Machine-learning estimates for materials that may not exist (not simulated directly).

With ML-r2SCAN+U and HSE06, we obtain for AlGa2Fe3F18 (I4/m) an ionic contribution to the dielectric constant of 4.7.